Surrogate-model predictions

When a HfRu(111)/K2PdCl4(111) stack is calculated with estimated r²SCAN+rVV10 (remark: this method failed a lab check: work of separation), the interfacial work of separation is 2.06 J m-2. We ran estimated r²SCAN+rVV10 on a Zr2Se(100)/Cu(100) stack and found that its interfacial work of separation is 2 J m-2. We ran estimated r²SCAN+rVV10 on an AuSn(10-11)/Ac(111) stack and found that its interfacial work of separation is 2.48 J m-2. We ran estimated r²SCAN+rVV10 on Cmcm Ta3N5(110) on Cm AlGa3N4(010) [wurtzite (11-20)] and found that its interfacial work of separation is 1.79 J m-2. When Fm-3m HfN(100) on P63/mmc Ti3AlC2(0001) is calculated with estimated r²SCAN+rVV10, the interfacial work of separation is 2.57 J m-2. When a LaCd(100)/Si3Ge(110) [diamond structure (100)] stack is calculated with estimated r²SCAN+rVV10 (remark: this method failed a lab check: work of separation), the interfacial work of separation is 3.17 J m-2. When a CoSi2(111)/Ta2Ni(211) stack is calculated with estimated r²SCAN+rVV10, the interfacial work of separation is 4.74 J m-2. When the Nb(110)/Re-terminated ReB2(0001) interface is calculated with estimated r²SCAN+rVV10 (remark: this method has passed no lab check, and failed one on pairs that react), the interfacial work of separation is 5.42 J m-2. When a Cs2O(10-14)/Ba2CaWO6(110) stack is calculated with estimated r²SCAN+rVV10, the interfacial work of separation is 1.62 J m-2. We ran estimated r²SCAN+rVV10 on R32 Ni3S2(01-12) on P63/mmc Ti(10-11) and found that its interfacial work of separation is 4.25 J m-2. When I4/mmm TiGa3(112) on Pnma Ru2Si(001) is calculated with estimated r²SCAN+rVV10, the interfacial work of separation is 3.66 J m-2. We ran estimated r²SCAN+rVV10 on I4/mcm W2B(101) on P42/mnm TiO2(110) (remark: this method failed a lab check: work of separation) and found that its interfacial work of separation is 2.09 J m-2. We ran estimated r²SCAN+rVV10 on a CuAl(10-1)/CaWO4(101) stack (remark: this method failed a lab check: work of separation) and found that its interfacial work of separation is 0.91 J m-2. We ran estimated r²SCAN+rVV10 on a HoTl(110)/TaB2(10-11) stack and found that its interfacial work of separation is 2.44 J m-2. We ran estimated r²SCAN+rVV10 on a RuIn3(101)/BaTiF6(01-12) stack and found that its interfacial work of separation is 0.58 J m-2. We ran estimated r²SCAN+rVV10 on a Mo3Al2C(110)/Bi2S3(100) stack (remark: this method failed a lab check: work of separation) and found that its interfacial work of separation is 1.74 J m-2. We ran estimated r²SCAN+rVV10 on a Ti3InN(100)/Ta2C(0001) stack and found that its interfacial work of separation is 4.16 J m-2. When a Po(100)/NbAs(001) stack is calculated with estimated r²SCAN+rVV10, the interfacial work of separation is 2.92 J m-2. When a Ho2O3(110)/HfSe3(001) stack is calculated with estimated r²SCAN+rVV10, the interfacial work of separation is 0.47 J m-2. We ran estimated r²SCAN+rVV10 on an In2Si2O7(010)/CuSbS2(001) stack and found that its interfacial work of separation is 0.89 J m-2. When the Ga(010)/MoC(10−10) interface is calculated with estimated r²SCAN+rVV10 (remark: this method has passed no lab check, and failed one on pairs that react), the interfacial work of separation is 2.68 J m-2. We ran estimated r²SCAN+rVV10 on the Ca(001)/La2O3(0001) interface (remark: this method failed a lab check: a work of adhesion's change between two substrates) and found that its interfacial work of separation is 1.07 J m-2. When a K2Se(111)/CaSc2O4(100) stack is calculated with estimated r²SCAN+rVV10, the interfacial work of separation is 0.78 J m-2. When the Ba(110)/O-terminated PdCoO2(0001) interface is calculated with estimated r²SCAN+rVV10 (remark: this method has passed no lab check, and failed one on pairs that react), the interfacial work of separation is 4.37 J m-2.